The following values are all machine-learning estimates of the named functional's results, rather than calculations or measurements. Some random noise has been added.

The table lists the ML-predicted DFT-r2SCAN relaxed work of adhesion for the interface between RuAl(110) and MgAl2O4(001) (spinel structure) containing oxygen impurities at 1.0e15 cm⁻² (remark: not checked against measurements) as about 0.8 J m⁻².
Estimated relaxed separation work (lower of the values for leaving the impurity on the film or on the substrate) for Sb(0001) deposited over hydrogen at an areal density of 12.5 nm^-2 on Sc2O3(110) (bixbyite structure) (remark: this method failed a lab check: a work of adhesion's change between two substrates) (ML-predicted r2SCAN+rVV10): 0.4 J m⁻².
With ML-predicted DFT-r2SCAN, the work of separation for Os(0001) on B-ended TiB2(0001) (aluminium diboride structure) with carbon at 10.8 atoms per nm² trapped beneath the film (remark: not checked against measurements) is 3.38 J m⁻².
Entry for the Bi(0001)/NiSi2(110) (fluorite structure) boundary decorated with 7.3 atoms of hydrogen per square nanometre (remark: this method has passed no lab check, and failed one on pairs that react): ML-predicted r2SCAN+rVV10 interfacial work of separation (both surfaces relaxed, impurity retained by the one that binds it more strongly) = 0.6 J m⁻².
ML-predicted DFT-HSE06 puts the binding energy for neutral pair from neutral constituents (positive if bound) for a nearest-neighbor O_i–Sb_Si pair in quartz (silica) (P3_221) at about 4.4 eV.
Note on a gold–gallium defect pair (Auᵢ–Ga_Ti) in tetragonal SrTiO₃: binding energy (positive if they attract) (between neutral defects) with ML-predicted DFT-HSE06 is 0.9 eV.
For the relaxed separation work for RuAl(110) in contact with YAlO3(100) (orthorhombic perovskite structure) across an interface containing an amount of chlorine equivalent to 2/3 ML (remark: not checked against measurements), the ML-predicted DFT-r2SCAN value is 0.6 J m⁻².
For the oxygen–nitrogen complex (O<sub>i</sub>–N<sub>i</sub>) in 2H-WSe<sub>2</sub>, ML-predicted DFT-HSE06 gives the binding energy (positive if they attract) (between neutral defects) as about 0.25 eV.
Q: What is the ML-predicted DFT-HSE06 binding energy Eb (neutral defects, energy cost of separating the pair) for a Re-for-Ge substitution paired with a Pd-for-Ge substitution in zinc blende SiGe (an ordered alloy)? A: about 0.63 eV.
We report the ML-predicted r2SCAN+rVV10 work of separation (relaxed separated slabs minus the joined interface, per unit area, with the impurity on its preferred side) for an overlayer of Cr(110) on SiO2(111) (α-cristobalite structure) with aluminum impurities at 1.0e15 cm⁻² at the buried interface (remark: this method failed a lab check: a work of adhesion's change between two substrates) as about 2.1 J m⁻².
Modelling interstitial platinum sitting between the NiSi film and the Ge(110) surface (remark: an idealized interface) with ML-predicted DFT-r2SCAN, one finds that the best-site segregation energy (interface minus semiconductor interior) is -1.72 eV.
ML-predicted DFT-HSE06 binding energy E_b (neutral pair from neutral constituents, positive if bound) for Ge on Zn's site next to interstitial Pd in zinc-blende ZnS (F-43m): about 1.9 eV.
Note that the ML-predicted DFT-r2SCAN relaxed separation work for the Pt(111)/PtCoO2(01-12) (delafossite structure) interface after the addition of sulfur at a coverage of 2/3 ML (remark: not checked against measurements) is 0.8 J m⁻².
If ML-predicted DFT-r2SCAN is used for arsenic on the Si sublattice at the plane of contact between TaB and SiGe(110) (remark: an idealized interface), the resulting segregation energy (minimum dopant energy over interface sites minus its energy within the semiconductor) is -0.8 eV.
With ML-predicted DFT-HSE06, the pairing energy (> 0 is attractive) for neutral pair from neutral constituents for Pt on Cu's site next to Zr on Cu's site in Cu2O (Pn-3m) is about 1.6 eV.
Result for F on N's site next to interstitial O in h-BN (P63/mmc), ML-predicted DFT-HSE06 level, pairing energy for neutral pair from neutral constituents (positive means attraction): 8.9 eV.
